ML estimates

amorphous Al0.8P0.2O1.7 on monolayer MoTe2 | ML-r2SCAN with hybrid band edges (remark: a learned potential made the glass; this method failed a lab check) | electron barrier: 1.74 eV
elemental tin (No. 141), dilute limit of Ca doping | ML-DFT-r2SCAN | heat of solution from its element: -1.11 eV
Zr4Sr4O11 (No. 38), (100)-oriented surface | ML-RPBE | adsorption energy of OH by RPBE: -2.03 eV
Ca4Mg4Se7S (P3m1) | ML-DFT-HSE06 | predicted band gap: 3.16 eV
Pd9Ca2Sr (No. 166), (01-15)-oriented surface | ML-DFT-r2SCAN | adsorption energy of N by r2SCAN: 0.15 eV
Au3Rb4Br (No. 123) | ML-DFT-r2SCAN | electronic permittivity by r2SCAN: 4.51
melt-quenched amorphous Se-Ge-S (31 at.% Ge and 17 at.% S, balance Se) | ML-r2SCAN+rVV10 (remark: a learned potential made the glass) | density: 3.76 g/cm³
cubic ScAl3(111)/perovskite GdGaO3(001) | ML-r2SCAN+rVV10 with HSE06 band edges (remark: this method failed a lab check; 4f levels left out) | electron barrier: 1.89 eV
BaCa2F8 (C2/m), (010) surface, from the bulk band edges | ML-DFT-r2SCAN | ionization energy: 8.22 eV
caesium tungstate (No. 62), T = 300 K | ML-DFT-r2SCAN | isotopically pure lattice thermal conductivity: 0.52 W/(m K)
β-Mo2N(101)/C-type Lu2O3(100) | ML-r2SCAN+rVV10 (remark: this method failed a lab check) | work of separation: 2.39 J/m²
Al2IrFe2 (No. 139) | ML-DFT-r2SCAN | predicted band gap: 0.00 eV